compound  symmetry  system  theory  E_vac − E_VBM [eV]
Ca4As2O  I-42d  (100) surface  ML-r2SCAN+rVV10  3.39
α-copper iodate  -  (101̄) slab  ML-r2SCAN+U  7.11
AgBe2InS4  Pmn21  (110) surface  ML-r2SCAN  6.27
Ca₃PbS₄  R3̄m  (0001) slab  ML-r2SCAN  4.91
LiY2AgSe4  P21/c  (011) surface  ML-r2SCAN  5.30
GeSeS3  Pbcm  (100) surface  ML-r2SCAN+rVV10  5.93
Hg₃Se₄V  Pnma  (010) slab  ML-r2SCAN  5.30
CsO₃Pa  Pm3̄m  (100) slab  ML-r2SCAN+rVV10  4.13